Properties predicted by machine learning for known or invented materials (not first-principles results)

amorphous As63S14Se23 by an ML model of a learned potential -> density (d) 4.1 g cm⁻³